Properties predicted by machine learning for possibly hypothetical materials

According to ML-r2SCAN, Hf14Ti2Cd3Sn2C11 (P4) has a heat of formation of -0.86 eV atom⁻¹. According to ML-PBEsol, Hf3Pb2Ni4 (P-6m2) has a heat of formation of -0.34 eV atom⁻¹. According to ML-r2SCAN, Hf4Ni2In3Ga2 (C2/m) has a heat of formation of -0.42 eV atom⁻¹. According to ML-r2SCAN, CoPt3Bi8 (P2/m) has a heat of formation of -0.19 eV atom⁻¹. According to ML-r2SCAN, Ba4PtIn (F-43m) has a heat of formation of -0.53 eV atom⁻¹. According to ML-r2SCAN+rVV10, RuIrSb4C6O6F26 (P1) has a heat of formation of -1.86 eV atom⁻¹. According to ML-r2SCAN, YCu3Sc2O6 (Pnma) has a heat of formation of -2.59 eV atom⁻¹. According to ML-r2SCAN, Ca6Ni5O15 (P2_1) has a heat of formation of -2.04 eV atom⁻¹. At the ML-r2SCAN+rVV10 level, Ca3GeS4I2 (C2/c) shows a heat of formation of -1.67 eV atom⁻¹. At the ML-r2SCAN level, Ba3Li15Ho3WO18 (P2_1/m) shows a heat of formation of -2.62 eV atom⁻¹. According to ML-r2SCAN, ZrAl2B6 (P6/mmm) has a heat of formation of -0.33 eV atom⁻¹. According to ML-PBEsol, Sc3TaN4 (P6_3/mmc) has a heat of formation of -1.97 eV atom⁻¹.